{"formula": "Mg6Ga5N", "sg": "R-3c", "case": "(12-32) surface", "xc": "ML-r2SCAN", "E_surf [J/m²]": 0.81}